Estimates for ideal, clean interfaces

crystal, method, remark, result
Cu3Sn(021)/Nb3B2(111) interface, ML-r²SCAN+rVV10, -, interface separation energy 3.72 J m-2
MgV2O6(001)/t-ZrO2(101) interface, ML-r²SCAN+rVV10, -, interface separation energy 1.44 J m-2
InSbS3(001)/KNdTe2(0001) interface, ML-r²SCAN+rVV10, -, interface separation energy 0.46 J m-2
Fm-3m CoSi2(110) on P4/nmm BiOBr(001), ML-r²SCAN+rVV10, this method failed a lab check: work of separation, interface separation energy 0.33 J m-2
Im-3m V(111) on Pmmm KAuO2(001), ML-r²SCAN+rVV10, this method failed a lab check: work of separation, interface separation energy 0.36 J m-2
Mg(10-10)/ilmenite-type CaSnO3(01-12) interface, ML-r²SCAN+rVV10, this method failed a lab check: work of separation, interface separation energy 1.82 J m-2
orthorhombic perovskite BaTiO3(100)/FeAs2(101) interface, ML-r²SCAN+rVV10, -, interface separation energy 0.84 J m-2
Ba3P4(100)/SnS2(0001) interface, ML-r²SCAN+rVV10, -, interface separation energy 0.61 J m-2
P4/mmm FePd(101) on Pnma LaRhO3(110), ML-r²SCAN+rVV10, this method failed a lab check: work of separation, interface separation energy 2.15 J m-2
ZrGe(010)/BaMoO4(101) interface, ML-r²SCAN+rVV10, this method failed a lab check: work of separation, interface separation energy 1.08 J m-2
Nb2O5(100)–Pd(001) interface, ML-r²SCAN+rVV10, this method failed a lab check: a work of adhesion's change between two substrates, work of interfacial separation per unit area 1.19 J m-2
I4/mcm Nb5Ge3(110) on Pm-3m LuPd(110), ML-r²SCAN+rVV10, -, interface separation energy 2.83 J m-2
TiAl(101) on YB2(10−11) (aluminium diboride structure), ML-r²SCAN+rVV10, "this method has passed no lab check, and failed one on pairs that react", work of interfacial separation per unit area 2.77 J m-2
Nb3Sn(110)/SrNb2O6(010) interface, ML-r²SCAN+rVV10, this method failed a lab check: work of separation, interface separation energy 2.16 J m-2
W2C(101)/LaH2(111) interface, ML-r²SCAN+rVV10, -, interface separation energy 2.76 J m-2
CuSe2(010)/BaSnO3(110) interface, ML-r²SCAN+rVV10, this method failed a lab check: work of separation, interface separation energy 0.65 J m-2
Pd(110)/CuGaS2(101) interface, ML-r²SCAN+rVV10, this method failed a lab check: work of separation, interface separation energy 2.16 J m-2
IrSi(011)/Mo(110) interface, ML-r²SCAN+rVV10, -, interface separation energy 4.3 J m-2
SrPd5(10-10)/LiGa(100) interface, ML-r²SCAN+rVV10, -, interface separation energy 3.42 J m-2
Co2B(110)/NbRu(110) interface, ML-r²SCAN+rVV10, -, interface separation energy 5.62 J m-2
Pt2Si(101)/LaH2(111) interface, ML-r²SCAN+rVV10, -, interface separation energy 3.29 J m-2
Pd2Ge(11-21)/Ta6S(001) interface, ML-r²SCAN+rVV10, -, interface separation energy 4.34 J m-2
SrTe(100)/SrWO4(001) interface, ML-r²SCAN+rVV10, -, interface separation energy 0.49 J m-2
NiSi2(110)/cubic GaN(110) interface, ML-r²SCAN+rVV10, this method failed a lab check: work of separation, interface separation energy 2.05 J m-2